Approximate values from a learned model for known or invented materials.

[ML-r2SCAN meta-GGA] (11-22) hexagonal Al5C3N surface (space group #186): surface energy = 1.80 J/m2
[ML-r²SCAN and HSE06] trigonal HgTeF6 (space group #163): static dielectric constant = 12.0